The numbers that follow are not calculations or measurements: all are machine-learned estimates of what the specified method would give. Some random noise has been added.

As for ruthenium at an interstitial site sitting between the PdSn4 film and the Si(110) surface (remark: an idealized interface), the energy of segregation (dopant at the optimal interface site minus dopant in the semiconductor) with surrogate r2SCAN comes out at -1.7 eV.
What does surrogate r2SCAN give for the interface segregation energy of the gold interstitial at the interface between NiGa and Ge(001) (remark: an idealized interface)? -1.94 eV.
The surrogate r2SCAN number for the segregation energy per atom (most stable interface position minus a position inside the semiconductor) of one gold atom in an interstitial position in the interfacial region of amorphous Lu0.8Nb0.2O1.7/Ge(001) (remark: an idealized interface; a learned potential made the glass) is -1.4 eV.
For the segregation energy (dopant energy at the best interface site minus that inside the semiconductor) for the Mg_Si substitutional defect at the buried interface of Ga-covered Si(001) (remark: an idealized interface), the surrogate r2SCAN value is about -2.3 eV.
For a system consisting of the Bi_Si substitutional defect in the interfacial region of amorphous SiO1.22N0.52/Si(001) (remark: an idealized interface; a learned potential made the glass), the surrogate r2SCAN dopant segregation energy (best interface site relative to the semiconductor interior, negative if the interface is preferred) is -0.59 eV.
We report the surrogate r2SCAN segregation energy (energy change on moving the dopant from inside the semiconductor to its most stable interface site) for the ScIr (relaxed from COD 1537629)/Si(110) heterointerface hosting beryllium substituting for Si (remark: an idealized interface) as -1.25 eV.
For an extra carbon atom between lattice sites at the interface of Si(001) with an overlayer of Ni5Ga3 (remark: an idealized interface), the surrogate r2SCAN segregation energy (negative when the best interface site is more stable than a site inside the semiconductor) is -2.4 eV.
The surrogate r2SCAN data give the interface segregation energy for an interstitial zinc atom sitting between the amorphous Lu0.8Nb0.2O1.7 film and the Ge(001) surface (remark: an idealized interface; a learned potential made the glass) as -2.4 eV.
Question: For tantalum at an interstitial site located at the Ge(001)/Mo3Ge (A15) boundary (remark: an idealized interface), what is the bulk-to-interface transfer energy (dopant energy at the best interface site minus that in the semiconductor) in surrogate r2SCAN? Answer: about -3.3 eV.
For a system consisting of an interstitial manganese atom in the interfacial region of Pt7Cu/Si(110) (remark: an idealized interface), the surrogate r2SCAN segregation energy (final minus initial energy as the dopant leaves the semiconductor interior for the best interface site) is -1.7 eV.
The predicted bulk-to-interface transfer energy (dopant energy at the best interface site minus that in the semiconductor) for the hydrogen interstitial where Cd (hcp) meets Si(001) (remark: an idealized interface), using surrogate r2SCAN, is -1.3 eV.
For one cobalt atom in an interstitial position at the boundary between Ge(111) and a film of NbNi3 (relaxed from COD 1522733) (remark: an idealized interface), we find the surrogate r2SCAN segregation energy per dopant atom to be about -1.8 eV.
For the energy of segregation (dopant at the optimal interface site minus dopant in the semiconductor) of arsenic on the Si sublattice at the plane of contact between Na and Si(110) (remark: an idealized interface), surrogate r2SCAN yields -1.8 eV.
Our surrogate r2SCAN estimate of the interfacial segregation energy for one carbon atom in an interstitial position at the HfRh3 (relaxed from COD 1537856)/Si(110) interface (remark: an idealized interface) is about -1.8 eV.
